ML-r2SCAN+rVV10 gives amorphous Ga–Te–Se (21 at.% Ga, 64 at.% Te and 15 at.% Se) (remark: a learned potential made the glass) a formation energy of -0.16 eV/atom. ML-r2SCAN+rVV10 gives amorphous ZrTiTaOx (Zr:Ti:Ta = 72:19:9) (remark: a learned potential made the glass) a formation energy of -3.55 eV/atom. ML-r2SCAN+rVV10 predicts that amorphous lutetium lanthanum boron oxide (Lu0.62La0.2B0.18O1.5) (remark: a learned potential made the glass) has a formation energy of -3.57 eV/atom. ML-r2SCAN+rVV10 gives amorphous LaTiSiTeOx (La:Ti:Si:Te = 41:30:20:9) (remark: a learned potential made the glass) a formation energy of -3.27 eV/atom. ML-r2SCAN+rVV10 predicts that amorphous titanium hafnium barium oxide (Hf/(Ti+Hf+Ba) = 0.12, Ba/(Ti+Hf+Ba) = 0.11) (remark: a learned potential made the glass) has a formation energy of -3.40 eV/atom. ML-r2SCAN+rVV10 gives amorphous SnInZrZnOx (Sn:In:Zr:Zn = 35:34:17:14) (remark: a learned potential made the glass) a formation energy of -2.10 eV/atom. ML-r2SCAN+rVV10 predicts that amorphous lanthanum hafnium oxide (Hf/(La+Hf) = 0.07) (remark: a learned potential made the glass) has a formation energy of -3.68 eV/atom. ML-r2SCAN+rVV10 gives amorphous Ge51S25Te20Se4 (remark: a learned potential made the glass) a formation energy of -0.05 eV/atom. ML-r2SCAN+rVV10 predicts that amorphous gallium hafnium oxide (Hf/(Ga+Hf) = 0.13) (remark: a learned potential made the glass) has a formation energy of -2.26 eV/atom. ML-r2SCAN+rVV10 predicts that amorphous Al–Sb–Se (32 at.% Al, 7 at.% Sb and 61 at.% Se) (remark: a learned potential made the glass) has a formation energy of -0.77 eV/atom. ML-r2SCAN+rVV10 gives amorphous Si83Y17 oxide (remark: a learned potential made the glass) a formation energy of -3.10 eV/atom. ML-r2SCAN+rVV10 gives amorphous SiScGeOx (Si:Sc:Ge = 47:32:21) (remark: a learned potential made the glass) a formation energy of -2.91 eV/atom. ML-r2SCAN predicts that amorphous Zr77Fe23 (remark: a learned potential made the glass) has a formation energy of 0.10 eV/atom. ML-r2SCAN+rVV10 gives amorphous Ge–Te–S (36 at.% Ge, 38 at.% Te and 26 at.% S) (remark: a learned potential made the glass) a formation energy of -0.07 eV/atom. ML-r2SCAN+rVV10 gives amorphous Si72Ge12Zn8Mg8 oxide (remark: a learned potential made the glass) a formation energy of -2.72 eV/atom. ML-r2SCAN+rVV10 gives amorphous AlZrBiOx (Al:Zr:Bi = 65:26:9) (remark: a learned potential made the glass) a formation energy of -3.19 eV/atom. ML-r2SCAN+rVV10 gives amorphous As–Te–Se (25 at.% As, 14 at.% Te and 61 at.% Se) (remark: a learned potential made the glass) a formation energy of 0.02 eV/atom. ML-r2SCAN+rVV10 gives amorphous SnAlSiOx (Sn:Al:Si = 70:23:7) (remark: a learned potential made the glass) a formation energy of -2.10 eV/atom. ML-r2SCAN+rVV10 predicts that amorphous ZrKScAlOx (Zr:K:Sc:Al = 49:26:19:6) (remark: a learned potential made the glass) has a formation energy of -3.42 eV/atom. ML-r2SCAN gives amorphous Fe–W–Zr (67 at.% Fe, 20 at.% W and 13 at.% Zr) (remark: a learned potential made the glass) a formation energy of 0.22 eV/atom. ML-r2SCAN+rVV10 gives amorphous Co80Ba20 oxide (remark: a learned potential made the glass) a formation energy of -1.89 eV/atom. ML-r2SCAN gives amorphous W–Ta–Ca (63 at.% W, 22 at.% Ta and 15 at.% Ca) (remark: a learned potential made the glass) a formation energy of 0.50 eV/atom. ML-r2SCAN+rVV10 predicts that amorphous Zn-Ga-O-N (cation ratio Zn:Ga = 67:33, N/(N+O) = 0.2) (remark: a learned potential made the glass) has a formation energy of -1.44 eV/atom. ML-r2SCAN+rVV10 predicts that amorphous Ga–Ge–Te–S (58 at.% Ga, 15 at.% Ge, 11 at.% Te and 16 at.% S) (remark: a learned potential made the glass) has a formation energy of -0.13 eV/atom. ML-r2SCAN+rVV10 gives amorphous Hf-Si-Zr-Y-O-N (cation ratio Hf:Si:Zr:Y = 50:19:17:14, N/(N+O) = 0.65) (remark: a learned potential made the glass) a formation energy of -2.28 eV/atom. ML-r2SCAN predicts that amorphous Mo54Al13Ni21Zr12 (remark: a learned potential made the glass) has a formation energy of 0.04 eV/atom. ML-r2SCAN+rVV10 gives amorphous Co70La15Zr15 oxide (remark: a learned potential made the glass) a formation energy of -2.40 eV/atom. ML-r2SCAN+rVV10 gives amorphous Sb26S53Se21 (remark: a learned potential made the glass) a formation energy of -0.06 eV/atom. ML-r2SCAN+rVV10 predicts that amorphous As29Ta16Te43Se12 (remark: a learned potential made the glass) has a formation energy of -0.15 eV/atom. ML-r2SCAN+rVV10 gives amorphous SiAlHfOx (Si:Al:Hf = 41:38:21) (remark: a learned potential made the glass) a formation energy of -3.19 eV/atom. ML-r2SCAN+rVV10 gives amorphous SiAlPOx (Si:Al:P = 56:39:5) (remark: a learned potential made the glass) a formation energy of -2.99 eV/atom. ML-r2SCAN predicts that amorphous Fe46B40Si14 (remark: a learned potential made the glass) has a formation energy of -0.01 eV/atom.